Surrogate-model predictions

According to ML-hybrid DFT (HSE06), a Lu–S defect pair (Lu_Ga–S_N) in wurtzite gallium mononitride in P63mc, hexagonal has an E_bind (Lu_Ga[0] + S_N[1+] → (Lu_Ga-S_N)[1+], energy cost of separating the pair) of -0.16 eV.